Learned estimates of DFT results for materials that may not exist (not simulated directly)

* amorphous SiO$_2$/HfO$_2$ stack with an oxide layer whose cations are 75% lithium and 25% titanium: ML-r²SCAN (remark: a learned potential made the glass; this method failed a lab check; the HfO2 is largely crystalline) V$_{th}$ shift -0.78 V